Predictions of a model fitted to DFT for known or invented materials (not first-principles results):

[ML-r²SCAN] BaLa4Co5O12 in P4/m: mdh* = 7.4 mₑ
[ML-r²SCAN shifted to the HSE06 gap] Ba3ZnCuSi6O17 in Ama2: birefringence at 589 nm = 0.029
[ML-r²SCAN] ScZn2Sn2 in C2/m: interband ε2 averaged over 800–2500 nm = 45.8
[ML-r²SCAN+U] Ni2Pb3O8 in C2/m: heat of formation with spin-orbit effects included = -0.99 eV atom⁻¹